Q: What does ML-r2SCAN meta-GGA give for Hf13ZrZn3Ir3Au in Cmmm?
A: The predicted band gap Eg is 0.00 eV.

Q: What does ML-r2SCAN meta-GGA give for Ta3Zn4 intermetallic in I4/mmm?
A: The predicted band gap Eg is 0.00 eV.

Q: What does ML-r2SCAN meta-GGA give for Cd2AuGaS4 (cadmium gold gallium sulfide) in I-42m?
A: The predicted band gap Eg is 0.82 eV.

Q: What does ML-r²SCAN+rVV10 give for Ba6La4Ga14Ni8Ge3 in P1?
A: The predicted band gap Eg is 0.00 eV.